A fitted model's guesses for materials that may not exist

Within ML-r²SCAN, La6Gd2O11 (space group C2/c) is found to have a CBM effective mass of 1.63 m0.

FrPaI3 (space group C2/m) was studied in ML-r2SCAN+U+rVV10, where its CBM effective mass equals 4.7 m0.

N10H4O2S2 (space group P21/c) was studied in ML-r2SCAN+rVV10, where its CBM effective mass equals 7.3 m0.

Within ML-r²SCAN, Cs2Li3Sc3RuO14 (space group Cc) is found to have a CBM effective mass of 9.8 m0.

Ag4O2N2Se (space group P-1) was studied in ML-r²SCAN, where its CBM effective mass equals 0.54 m0.

Na4GaCr3O8 (space group R-3m) was studied in ML-r2SCAN+U, where its CBM effective mass equals 1.74 m0.

Within ML-r²SCAN, CsPTeO5 (space group P-1) is found to have a CBM effective mass of 1.80 m0.

H28C12Se8S3N16O (space group P-1) was studied in ML-r2SCAN+rVV10, where its CBM effective mass equals 3.1 m0.

Ba(IO3)2 (space group P21) was studied in ML-r2SCAN+rVV10, where its CBM effective mass equals 2.24 m0.

K16Na16GeO3(TeO3)15 (space group P3) was studied in ML-r²SCAN, where its CBM effective mass equals 2.06 m0.

Within ML-r²SCAN, Al5C3N (space group Cmmm) is found to have a CBM effective mass of 0.38 m0.

Within ML-r²SCAN, MgMn6O12 (space group Cc) is found to have a CBM effective mass of 4.5 m0.